However they are worded, all statements below give machine-learned estimates of the named method's results, not calculations or measurements. Some random noise has been added.

The ML-r²SCAN data give the relaxed separation work for the interface between K(110) and TaN-terminated tungsten carbide-type TaN(10-11) containing 12.9 atoms/nm² of manganese (remark: not checked against measurements) as about 1.1 J/m^2.
What does ML-HSE06 give for the pair binding energy (neutral defects, positive means attraction) of the Si-Ag pair (Si_O–Ag_i) in fluorite CeO2? about 1.60 eV.
Estimated pairing energy (> 0 is attractive) for neutral defects for a Ni_i-Ba_Ge pair in diamond-cubic germanium (Fd-3m) (ML-HSE06): 1.9 eV.
As for the Na<sub>W</sub>-Cl<sub>S</sub> complex in tungstenite (tungsten(IV) sulfide) (P6<sub>3</sub>/mmc), the binding energy of the complex for neutral pair from neutral constituents (energy released on pairing) with ML-HSE06 comes out at about 2.2 eV.
The ML-r²SCAN data give the interfacial work of separation for Be(0001)/Nb-terminated NbB2(0001) with 8.6 atoms of sulfur per square nanometre between film and substrate (remark: not checked against measurements) as 0.2 J/m^2.
ML-r²SCAN separation energy per unit area (after relaxation, impurity kept on the side that minimizes the energy) for Tl(0001) on B-terminated TaB2(0001) with a sheet density of 1.3e15 carbon atoms per cm² where the two meet (remark: not checked against measurements): 0.3 J/m^2.
Entry for an interstitial F atom adjacent to As replacing Ge in α-quartz germanium dioxide: ML-HSE06 binding energy (positive if they attract) (between neutral defects) = about 4.48 eV.
The binding energy (positive if they attract) (between neutral defects) obtained with ML-HSE06 for the tungsten-hafnium pair (W_Si–Hfᵢ) in Si is 2.64 eV.
The ML-r2SCAN+rVV10 functional places the relaxed work of separation for VB(101) coated with Al(111), with 1/3 ML of nitrogen at the boundary (remark: this method has passed no lab check, and failed one on pairs that react) at 2.49 J/m^2.
Property: impurity-modified work of separation; system: the TiN(001)/NiGe(210) junction incorporating nitrogen impurities at 1.4e15 cm⁻² (remark: this method has passed no lab check, and failed one on pairs that react); ML-r2SCAN+rVV10 value: 0.8 J/m^2.
